Estimates from a network trained on simulations for possibly hypothetical materials

Compound	Symmetry	System	Functional	Remark	Result
Hf36Mg2ZnRe12W6	#1	-	ML-r2SCAN	-	formation energy per atom -0.2 eV/atom
junction between Sr0.5Ba0.5ZrO3 and Pb0.5Sr0.5SnO3 on a (001) SrTiO3 substrate	-	-	an ML model of a dielectric-dependent hybrid + spin-orbit coupling	this method failed a lab check	barrier height for electrons going from Ba0.5Sr0.5ZrO3 to Sr0.5Pb0.5SnO3 -1.2 eV
LuBiAl2O6	#11	-	ML-HSE06	-	ε_inf 4.6
bcc W	-	dilute Al solute	ML-r2SCAN	-	enthalpy of solution from the pure element 0.0 eV